Estimates, from a fitted model

Columns: ML-estimated modulus of elasticity [GPa]; ML-estimated volume modulus [GPa]; ML-estimated Debye temperature Θ_D [K]
Ti6Nb4B7C3 is 430 230 778
Ir0.17Mo0.83C is 450 340 600
Ba2LaTaO6 is 130 130 322
HfCoTaTiCrC5 is 380 260 566
InNiPd8 is 150 170 270
CHoO3 is 130 120 426
Ir5Si3 is 270 280 309
EuCo0.9Ni1.1As2 is 90 57 234
MgMoC2 (No. 194) is 270 180 580
Fe2.32Ge1.68N0.86 is 190 160 394
TaNbPb2O8 is 130 130 320
Nd2Co2O7 is 180 150 443
Zn8H7SeN is 67 49 316
Hf2V3B4P is 410 230 626
HfAu3 is 150 170 221
Sb8Se3 is 54 45 197
Cr0.95Fe0.05 is 280 170 612
Co2SnB2 is 260 190 505
Ce2Co2SiGe is 110 80 280
KY2CoBO6 is 130 110 439
Ti0.36Ta0.43V0.1974Co0.0126C is 500 290 676
Sm2Sr3Cu9As7 (No. 174) is 100 79 272
Y2Ni is 52 57 229
R-3m B2Co15.37Sc1.63 is 220 200 448